Pt2AgZn5 intermetallic [I4/mmm, no. 139]; ML-r2SCAN meta-GGA; estimated electronic band gap 0.00 eV
CaPtGa2O5 (calcium platinum gallium oxide) [P1, no. 1]; ML-r2SCAN meta-GGA; hole effective mass 2.29 m_e